Q: What does ML-r²SCAN give for a-SiO2/a-HfO2 (oxide layer: 75% Al + 25% V) (remark: a learned potential made the glass; this method failed a lab check; the HfO2 is largely crystalline)?
A: The threshold-voltage change (ΔVTH) is 0.12 V.

Q: What does ML-r²SCAN give for non-crystalline Sn-Ga-Ge-O (cation ratio Sn:Ga:Ge = 56:31:13) (remark: a learned potential made the glass)?
A: The zero-frequency dielectric constant is 13.

Q: What does ML-r2SCAN+rVV10 give for non-crystalline B-Ge-Si-Y-O (cation ratio B:Ge:Si:Y = 44:20:19:17) (remark: a learned potential made the glass)?
A: The Young's modulus of elasticity is 59 GPa.

Q: What does ML-r²SCAN give for Y2C (space group Fd-3m, No. 227)?
A: The mean linear CTE at 300 K is 7 10⁻⁶/K.

Task: estimate the ML-r²SCAN result for non-crystalline La-doped HfO2 (4 cation % La) (remark: a learned potential made the glass).
Answer: zero-frequency dielectric constant 19

Task: estimate the ML-RPBE result for a (112)-oriented surface of Ce5Si3 (space group I4/mcm, No. 140).
Answer: DFT-RPBE adsorption energy E_ads of H -0.7 eV

Task: estimate the ML-r2SCAN with HSE06 band edges result for Ni3Sb/AlGaN2(000-1) (remark: this method failed a lab check).
Answer: barrier height ΦBn 2.5 eV

Q: What does ML-r2SCAN+rVV10 give for amorphous Nb65Sb35 (remark: a learned potential made the glass)?
A: The Young's modulus of elasticity is 100 GPa.

Task: estimate the ML-HSE result for Bi2AuAgBa4 (space group P-6, No. 174).
Answer: estimated band-gap energy 0.7 eV

Task: estimate the ML-DD-r2SCANH with spin-orbit coupling result for SnBi2Sr2O7 (space group C2, No. 5).
Answer: estimated band-gap energy 3.4 eV

Task: estimate the ML-r²SCAN result for crystalline SbC on an a-HfO2 substrate (remark: a learned potential made the glass).
Answer: work of separation with slabs frozen at the interface geometry 0.8 J/m2

Task: estimate the ML-r2SCAN+rVV10 result for amorphous As43Sb26Te31 (remark: a learned potential made the glass).
Answer: Young's modulus of elasticity 25 GPa

Task: estimate the ML-DD-RSH-CAM result for Si_Al in ordered Ga0.5Al0.5Sb (space group P-4m2, No. 115) (remark: further charges may be stable).
Answer: (1+/0) level relative to the valence band maximum 1.2 eV

Q: What does ML-r2SCAN+rVV10 give for GaTe monolayer supported on Fe(110)?
A: The unrelaxed interfacial cleavage energy is 1.2 J/m2.

Task: estimate the ML-r2SCAN+rVV10 result for non-crystalline Al-La-Y-Hf-O (cation ratio Al:La:Y:Hf = 46:27:19:8) (remark: a learned potential made the glass).
Answer: Young's modulus of elasticity 108 GPa

Q: What does ML-r²SCAN give for GdB6/Si(001)?
A: The specific interfacial energy is 1.3 J/m2.

Task: estimate the ML model of the study of a defect (r2SCAN, against HSE06's band edges) result for Ni_Mn in SnPdMnLiRbS5 (space group P2221, No. 17) (remark: further charges may be stable).
Answer: E_f(defect) at EF = (EV + EC)/2 for the most favorable chemical potentials 0.4 eV

Q: What does ML-r²SCAN give for crystalline V3HfC4 on an a-ZrO2 substrate (remark: a learned potential made the glass)?
A: The work of separation with slabs frozen at the interface geometry is 1.7 J/m2.

Q: What does ML-r2SCAN+rVV10 give for MoSe2 monolayer supported on RhTe2?
A: The unrelaxed interfacial cleavage energy is 0.3 J/m2.

Task: estimate the ML-r2SCAN+rVV10 result for the Cu(111)/LaScO3(100) interface (remark: this method failed a lab check).
Answer: interfacial work of separation 1.2 J/m2

Task: estimate the ML-r²SCAN result for Zr7Rh6 (space group R-3m).
Answer: estimated band-gap energy 0.0 eV

Q: What does ML-r2SCAN with hybrid band edges give for amorphous Sr0.7Si0.3N1.65 on InAs (remark: a learned potential made the glass; this method failed a lab check)?
A: The electron tunneling barrier is 2.3 eV.

Q: What does ML-HSE give for VF7C (space group Cm, No. 8)?
A: The estimated band-gap energy is 4.2 eV.

Task: estimate the ML-r2SCAN with HSE06's shift result for non-crystalline Si-B-K-O (cation ratio Si:B:K = 70:15:15) (remark: a learned potential made the glass; this method failed a lab check).
Answer: estimated optical band gap Eg from the Tauc plot 7.1 eV